Crystal	Space group	System	Method	Remark	Result
Ir₃Ag deposited on a-ZrO₂, with 4.5 O/nm² at the interface	-	-	ML-r²SCAN	a learned potential made the glass; this method failed a lab check	effective work function 5.3 eV
Cs₂Au₂Sn	No. 122	(1 1 0) facet, from the bulk band edges	ML-r²SCAN	-	valence band maximum below the vacuum level 2.4 eV
CrAg₃	No. 12	-	ML-r²SCAN	-	bulk modulus B 103 GPa
PbSnWO₆	No. 163	-	ML-r²SCAN	-	hole effective mass m_h* 0.6 m0
TaOCl3	C2/m	-	ML-HSE	-	predicted E_gap 4.2 eV
CsAu (110) [Pm3̄m] with a SiO₂ (001) [I4̄2d] overlayer	-	-	ML-r2SCAN+rVV10 with HSE06 band edges	-	valence band offset ΔE_v (positive if lower in CsAu) -4.9 eV
NiO (100) [Fm3̄m] with a CoCr₂O₄ (100) [Fd3̄m] overlayer	-	-	ML-r2SCAN+rVV10 with HSE06 band edges	-	valence band offset ΔE_v (positive if lower in NiO) -0.3 eV
RbTlHgH₂PbF₁₂	No. 156	-	ML-r²SCAN	-	average electron effective mass 0.9 m0
Zn2ScAlS5	P3m1	-	ML-r²SCAN	-	optical dielectric constant calculated with r2SCAN 5.7
Zr3CN2	C2/c	-	ML-GGA-PBEsol	-	bulk modulus B 257 GPa
LaLu₃Fe₄Ge₈	No. 25	-	ML-r²SCAN	-	bulk modulus B 91 GPa
Li3Mg3Co6Ag6Se8S16	I4/mmm	-	ML-r²SCAN	-	bulk modulus B 64 GPa
Zr₂NiGe₃PdPt₂	No. 146	point defect Va_Zr	ML-DD-RSH-CAM	further charges may be stable	acceptor ionization energy (0/-1) 0.2 eV
Cu₂HgGeSeS₃	No. 8	point defect N_Se, in the growth that favours it most	ML-r2SCAN with HSE06 band edges	further charges may be stable	defect formation energy at mid-gap 2.9 eV
O-terminated diamond (100) contacted by Hf₂Cu	-	-	ML-r²SCAN	-	interfacial energy per unit area (γ_int) -5.7 J m-2
YZr₂₆O₅₄	No. 225	-	ML-r²SCAN	-	formation enthalpy -3.6 eV atom⁻¹
P63/mmc Mg(10-11) on P41212 SiO2(101)	-	-	ML-r2SCAN+rVV10 with HSE06 band edges	this method failed a lab check	electron Schottky barrier 2.1 eV
scandium disilicate (Sc₂Si₂O₇)	No. 96	-	ML-r2SCAN+rVV10	-	shear modulus μ 92 GPa
MgCd₂O₃	No. 36	(Cd_Mg + Mg_Cd) defect complex, charge: 0	ML-r²SCAN	-	energy cost of swapping two nearby atoms 0.3 eV
Al₁₁O₁₅N	No. 1	(1 1 1) facet, from the bulk band edges	ML-r²SCAN	-	valence band maximum below the vacuum level 6.5 eV
CoCu2Ge2	C2/m	(40-1) surface	ML-r²SCAN	-	electron work function 4.6 eV
indium tantalate (InTaO₄)	No. 13	point defect Mg_In	ML-r2SCAN with HSE06 band edges	further charges may be stable	acceptor ionization energy (0/-1) 1.1 eV
Sc₃Ga₃AsS₆	No. 12	-	ML-r²SCAN	-	shear modulus μ 25 GPa
a-Se₆₄S₂₄Ge₁₂	-	-	ML-r2SCAN+rVV10	a learned potential made the glass	E 11 GPa
Ra₅Sr₅Nb₄O₂₀	No. 36	-	ML-r2SCANh	without LO-TO splitting	highest Γ-point phonon frequency 822 cm^-1
ZrS₂ (0001) [P3̄m1] with a CrSb (101̄1) [P6₃/mmc] overlayer	-	-	ML-r2SCAN+rVV10 with HSE06 band edges	this method failed a lab check	electron Schottky barrier 0.3 eV
Ir₂InPd	No. 11	-	ML-r²SCAN	-	bulk modulus B 221 GPa
Zr₈ScAl₂Zn₅Ir₂	No. 156	(011̄2) facet	ML-r²SCAN	-	electron work function 3.9 eV
Ba₄SbAsO	No. 107	-	ML-r2SCAN and r2SCAN+rVV10	-	optical permittivity ε_opt 7.7
VOsN₄	No. 72	-	ML-r²SCAN	-	bulk modulus B 284 GPa
SrAl2SiS6	C2/c	-	ML-r2SCAN+rVV10	-	hole effective mass m_h* 1.7 m0
MgPbP2	I-42d	-	ML-r2SCAN, quasi-harmonic to first order	-	α_V/3 at 300 K (r2SCAN) 5 ppm/°C